These calculated values have been blurred a little, so none is exact.

The value we adopt for the approximate DFT-r2SCAN energy relative to the main interface site (in place of N, in the interior of Al0.25Ga0.75N) of the O-on-N substitutional defect at the interface of Al$_{0.25}$Ga$_{0.75}$N on (0001)-oriented GaN (2.85×10¹⁴ per cm²) is 0.00 eV.
In approximate DFT-r2SCAN, the activation energy of diffusion associated with Ga migration by the vacancy mechanism in Ni (Fm-3m, fcc, on Ni's site, paired with a vacancy of Ni) is about 3.5 eV.
The approximate r2SCAN+rVV10 result for the unrelaxed work of separation of 1L-MoSSe (S side down) in contact with NbS$_{2}$ is about 0.5 J/m².
What does approximate PBE0 give for the transition level above valence band (0/-2) of the F$_\text{O}$-Al$_\text{Si}$ complex in quartz (silicon(IV) oxide) (P3$_{2}$21, No. 154)? about 7.20 eV.
The energy relative to the main interface site (in place of Si, in the interior of Si0.25Ge0.75) obtained with approximate DFT-r2SCAN for interstitial Cu at the Ge/Si$_{0.25}$Ge$_{0.75}$(001) interface (1.59×10¹⁴ per cm²) (remark: another sort of site lies lower; the alloy is an ordered stand-in) is about -0.34 eV.
For Pb in place of Ge or Si at the interface of Si0.5Ge0.5 on Si(111) (1.95×10¹⁴ per cm²) (remark: the alloy is an ordered stand-in), the approximate DFT-HSE06 partition energy (inside Si0.5Ge0.5 less inside Si) is about 0.03 eV.
Using approximate DFT-HSE06, we find that the binding energy (positive if they attract) (between neutral defects) for the V$_\text{O}$-V$_\text{O}$ complex in rhombohedral lanthanum aluminum oxide is 0.29 eV.
With the approximate DFT-HSE06 functional, the partition energy (inside In0.5Al0.5As less inside In0.5Ga0.5As) for an interfacial Cd impurity occupying the Al, Ga or In site in the In$_{0.5}$Al$_{0.5}$As-on-In$_{0.5}$Ga$_{0.5}$As(001) heterostructure (1.44×10¹⁴ per cm²) works out to 0.08 eV.
For the Y$_\text{Hf}$-C$_\text{O}$ complex in m-hafnium dioxide, we find the approximate PBE0 binding energy (positive if they attract) (C_O(-1) + Y_Hf(-1) → C_O–Y_Hf(-2)) to be about -0.2 eV.
Here the valence offset (film less substrate) for the AlGaN$_{2}$(100) [wurtzite (11-20)]/cubic HfO$_{2}$(110) heterointerface is given by approximate r2SCAN+rVV10 with HSE06 band edges as about 2.15 eV.
If approximate r2SCAN+rVV10 with HSE06 band edges is used for R-3 CaMgC2O6(10-14) on P2/c MgWO4(110), the resulting conduction offset (film less substrate) is about 1.6 eV.
We consider a Σ5(210) grain boundary in rhodium with silicon atoms occupying interstices 1 and 2, for which the approximate r2SCAN (Ansatz, on a learned potential's structure, mesh ang: 32) segregation energy per defect is about -0.68 eV.
With approximate DFT-HSE06, the segregation energy (from the interior of Al0.5Ga0.5As) for the Sb-on-As substitutional defect at the interface of Al$_{0.5}$Ga$_{0.5}$As on (001)-oriented GaAs (1.56×10¹⁴ per cm²) is -0.2 eV.
The table lists the approximate DFT-HSE06 binding energy (positive if they attract) (Hf_Ga(+1) + v_O(0) → Hf_Ga–v_O(+1)) for the V$_\text{O}$-Hf$_\text{Ga}$ complex in monoclinic gallia as about -0.65 eV.
